Machine-learning estimates, not calculations

formula; functional; remark; work of separation W_sep [J/m²]
P42/mnm RuO2(110) on I41/amd ThCl4(001); ML-r2SCAN+rVV10; this method failed a lab check: work of separation; 1.05
Fm-3m HfC(100) on Cmc21 BaMgF4(010); ML-r2SCAN+rVV10; this method failed a lab check: work of separation; 0.62